Properties predicted by machine learning for real and hypothetical materials (not calculations)

Formula & Space group & System & Functional & κ$_{lat}$ without phonon-isotope scattering [W m-1 K-1] \\
\hline
NaRhRuO4 & I-4m2 & at 300 K & ML-r2SCAN & 17.2 \\